Formula	Symmetry	System	Method	Remark	Result
YSc5Ni6	Cmmm	-	ML-r2SCAN	-	plasma frequency 5.67 eV
ordered Sn0.5Ge0.5F3	Fm-3m	-	ML-r2SCAN	-	electron effective mass 0.68 m_e
amorphous Ga75Al15Zn10 oxide	-	-	ML-r2SCAN	a learned potential made the glass	static dielectric constant 10.9
Mg4CrO4(OH)2	R-3m	(0001) surface	ML-r²SCAN+U+rVV10	-	ionization potential 2.83 eV
Rh3GaTe2	P63/mmc	(10-10) surface	ML-RPBE	-	adsorption energy of H by RPBE -0.24 eV
I4/mcm Ta5Si3(110) on Cmcm YBO3(100), fit 2	-	-	ML-r²SCAN+rVV10	this method failed a lab check	work of separation 1.90 J/m²
glassy zirconium hafnium calcium oxide (Zr0.61Hf0.26Ca0.13O1.87)	-	-	ML-r2SCAN	a learned potential made the glass	static dielectric constant 21.3
W2Re3O2N8H5	P1	-	ML-HSE06, on the structure from r²SCAN	-	electronic permittivity in HSE06 9.0
GdRu2Si	Cmcm	-	ML-r2SCAN	-	bulk modulus 161 GPa
glassy zinc lead tin oxide (Zn0.42Pb0.3Sn0.28O1.28)	-	-	ML-r²SCAN+rVV10	a learned potential made the glass	Young's modulus 62 GPa
ZnTi2Ir3Sb3	Cc	Zn vacancy, in the growth that favours it most	ML-r²SCAN with HSE06 band edges	further charges may be stable	formation energy with Fermi level in mid gap 0.57 eV
Li2Se(111) [Fm-3m]/AlInP2(100) [P-4m2] [zincblende (110)] stack	-	-	ML-r²SCAN+rVV10	this method failed a lab check	work of separation 0.43 J/m²
Ra2FeWO6	I4/mmm	-	ML-r²SCAN+U	-	electron effective mass 1.45 m_e
Ca2In2O5	Ima2	Ca vacancy diffusion, ion charge: 2, path: the easiest	ML-r²SCAN on a learned potential's paths	-	migration barrier 1.48 eV
Rb2AgF3	C2/c	-	ML-r2SCAN	-	electron effective mass 0.63 m_e
AlGaSi3TeO12	P-31c	-	ML-r²SCAN+rVV10, averaged at 300 K	-	mean hole mass 4.6 mₑ
junction between In0.375Ga0.625As0.8125P0.1875 and GaAs0.1875P0.8125 on AlAs(110)	-	-	ML-HSE06 with spin–orbit coupling	this method failed a lab check	electron barrier from the first layer into the second 0.31 eV
junction between In0.5625Ga0.4375As0.1875P0.8125 and Al0.625Ga0.375As0.4375P0.5625 on In0.25Ga0.75As(001)	-	-	ML-HSE06 with spin–orbit coupling	this method failed a lab check	electron barrier from the first layer into the second 0.06 eV
Cu3Au(110) [Pm-3m]/InSb(100) [F-43m] interface	-	-	ML-r²SCAN+rVV10 with HSE06 band edges	this method failed a lab check	electron barrier -0.06 eV
Sc3AlNi2	Immm	Al_Ni–Ni_Al double antisite, charge: 0	ML-r2SCAN	-	energy to exchange two nearby atoms 0.54 eV
Co(0001) coating on cubic perovskite-structured SrVO3(110)	-	-	ML-r²SCAN+rVV10	this method failed a lab check	work of separation 1.48 J/m²
Li2HgS2	C2/m	(001) surface	ML-r2SCAN	-	surface energy 0.22 J/m2
HgCd4BeTe6	P-421m	-	ML-r²SCAN+rVV10	-	shear modulus 15.7 GPa
C12H13Br3O3	P-1	-	ML-r²SCAN+rVV10	-	electron effective mass 6.5 m_e
BaTi2Cr2P2O11	P-1	-	ML-r²SCAN+U	without LO-TO splitting	highest zone-center phonon 1092 cm-1
monolayer GeS on NbN(100)	-	-	ML-r²SCAN+rVV10 with HSE06 band edges	this method failed a lab check	electron barrier 0.57 eV
Co5InSb2	P63mc	-	ML-r2SCAN	-	bulk modulus 115 GPa
Zn3SeS2	Cc	Li on Zn's site	ML-r²SCAN with HSE06 band edges	further charges may be stable	transition level above valence band (0/-1) 0.19 eV
Tl3ScF6	P42/mcm	-	an ML model of an optimally tuned hybrid with spin-orbit coupling	-	predicted band gap 5.48 eV
monolayer SnS2 on a Mo(110) electrode	-	-	ML-r²SCAN+rVV10 with HSE06 band edges	this method failed a lab check	electron barrier 0.98 eV
Mn6SbS5	C2/m	-	ML-r2SCAN	-	shear modulus 35.8 GPa
Y2Ag2Ga3	C2/m	-	ML-r2SCAN	-	plasma frequency 4.00 eV